# Neural-network predictions for known or invented materials (not first-principles results)

Compound	Symmetry	System	Functional	Remark	Result
NbOIBr$_{2}$(42$\bar{3}$) slab	C2	-	ML-DFT-r2SCAN	-	specific surface energy 0.0 J/m2
InAs/In0.1875Ga0.8125Sb on GaAs(001)	-	-	ML-HSE06 with spin–orbit coupling	this method failed a lab check	VBM of InAs relative to In$_{0.1875}$Ga$_{0.8125}$Sb -0.9 eV
W$_{3}$Be$_{4}$TeO$_{16}$	C2	neutral Vac$_{O}$, O-rich growth conditions	ML-DFT-HSE06	-	formation enthalpy 1.9 eV
barium metastannate	Pm$\bar{3}$m	N$_{O}$, in the growth environment that most promotes this defect	ML-r2SCAN with HSE06 band edges	further charges may be stable	energy of defect formation with the Fermi level at the gap centre 2.8 eV
FeAcO$_{3}$	Pnma	neutral Vac$_{O}$, O-rich growth conditions	ML-r2SCAN+U	-	formation enthalpy 5.0 eV
loellingite iron diarsenide (001) on rhombohedral antimony telluride (0001)	-	-	ML-r2SCAN+rVV10	this method failed a lab check	W$_{sep}$ 0.9 J/m2
BeCd$_{2}$Hg$_{2}$Te$_{5}$(11$\bar{2}$) slab	Cm	-	ML-r2SCAN+rVV10	-	specific surface energy 0.3 J/m2
hexagonal CaAgP(10$\bar{1}$0) on tetragonal AgYTe$_{2}$(101)	-	-	ML-r2SCAN+rVV10	this method failed a lab check	W$_{sep}$ 1.2 J/m2
aluminum(001)/lanthanum gallate (120) (orthorhombic perovskite structure) stack	-	-	ML-r2SCAN+rVV10 with HSE06 band edges	-	n-type Schottky barrier 1.7 eV
SnI$_{2}$ bilayer	-	-	ML-r2SCAN+rVV10	this method failed a lab check	work of separation W$_{sep}$ 0.19 J/m2
In$_{0.1875}$Ga$_{0.8125}$As$_{0.25}$Sb$_{0.75}$–AlGaSb (6.25% Al) heterointerface grown on InAs(001)	-	-	ML-HSE06 with spin–orbit coupling	this method failed a lab check	CBM of Al$_{0.0625}$Ga$_{0.9375}$Sb relative to In$_{0.1875}$Ga$_{0.8125}$As$_{0.25}$Sb$_{0.75}$ 0.4 eV
Ir(111) on Ga2O3(01−12) (corundum structure)	-	-	ML-r2SCAN+rVV10 with HSE06 band edges	-	n-type Schottky barrier 1.7 eV
Os$_{3}$Ru$_{3}$W$_{2}$(10$\bar{1}$1) slab	P$\bar{3}$m1	-	ML-DFT-r2SCAN	-	work function 4.6 eV
Zn$_{8}$Te$_{7}$S	Cc	-	ML-G0W0 with spin-orbit coupling	-	predicted E$_{gap}$ 2.2 eV
RhSn$_{3}$F$_{7}$	P$\bar{6}$m2	-	ML-r2SCAN+U	-	predicted E$_{gap}$ 2.3 eV
Ir(111) on NaTaO3(010) (orthorhombic perovskite structure)	-	-	ML-r2SCAN+rVV10	this method failed a lab check	W$_{sep}$ 0.7 J/m2
Pt$_{6}$FeCoMn$_{8}$(110) slab	Cmcm	-	ML-DFT-r2SCAN	-	specific surface energy 2.0 J/m2
amorphous Ga$_{0.55}$Zn$_{0.31}$Ge$_{0.14}$O$_{1.415}$	-	-	ML-r2SCAN+rVV10	a learned potential made the glass	elastic modulus (E) 97 GPa
barium metavanadate	Pmc2$_{1}$	-	ML-DFT-r2SCAN	-	r2SCAN-BTE orientationally averaged lattice thermal conductivity at 300 K in the isotopically pure limit 2.0 W m-1 K-1
HfGe/H-terminated diamond(110) interface	-	-	ML-DFT-r2SCAN	-	γ$_{int}$ 0.7 J/m2
Zn(0001) on B-ended Mo2B(001) (CuAl2 structure)	-	-	ML-r2SCAN+rVV10	this method failed a lab check	W$_{sep}$ 2.2 J/m2
Sn$_{9}$TiO$_{20}$	C2/m	-	ML-DFT-r2SCAN	-	effective hole mass 1.8 m_0
amorphous Al0.5Ti0.5O1.27N0.32 on GaN	-	-	ML-r2SCAN with hybrid band edges	a learned potential made the glass; this method failed a lab check	CBM of Al$_{0.5}$Ti$_{0.5}$O$_{1.27}$N$_{0.32}$ relative to GaN 0.8 eV
PtTe$_{2}$F$_{8}$	P$\bar{1}$	-	ML-r2SCAN+rVV10	-	effective hole mass 8 m_0